Machine-learning estimates, not calculations

Compound  Method  Remark  Result
P4/mmm FePd(001) on P-3c1 Mg4Nb2O9(0001)  ML-predicted r2SCAN+rVV10  this method failed a lab check: work of separation  work of separation per unit area 1.51 J m-2
Cmcm NiB(111) on Pm-3m TbHg(110)  ML-predicted r2SCAN+rVV10  -  work of separation per unit area 2.82 J m-2
Ag2BaSnSe4(001)/K3OI(100)  ML-predicted r2SCAN+rVV10  -  work of separation per unit area 0.82 J m-2
I4/mmm Sr4P2O(001) on Fm-3m ThO2(111)  ML-predicted r2SCAN+rVV10  -  work of separation per unit area 0.66 J m-2
SrPd$_2$(111)/YB$_6$(111) stack  ML-predicted r2SCAN+rVV10  -  work of separation per unit area 2.14 J m-2
Pd(001) on top of B-terminated aluminium diboride-structured AlB$_2$(0001)  ML-predicted r2SCAN+rVV10  this method has passed no lab check, and failed one on pairs that react  interface separation energy 3.69 J m-2
YPd$_3$(110)/B(11$\bar{2}$0) stack  ML-predicted r2SCAN+rVV10  this method failed a lab check: work of separation  work of separation per unit area 3.17 J m-2
Pm-3m PdCu3(110) on P63/mmc Pt2B(10-10)  ML-predicted r2SCAN+rVV10  -  work of separation per unit area 3.14 J m-2
Fm-3m Cu(110) on Im-3 CoSb3(110)  ML-predicted r2SCAN+rVV10  this method failed a lab check: work of separation  work of separation per unit area 2.24 J m-2
P4/mbm Nb3Si2(110) on Fm-3m Ni(110)  ML-predicted r2SCAN+rVV10  -  work of separation per unit area 5.23 J m-2
Fm-3m Ni(110) on I4/mcm Pt3Ge(211)  ML-predicted r2SCAN+rVV10  -  work of separation per unit area 3.79 J m-2
FePt(100)/TaSi$_2$(0001) stack  ML-predicted r2SCAN+rVV10  -  work of separation per unit area 4.43 J m-2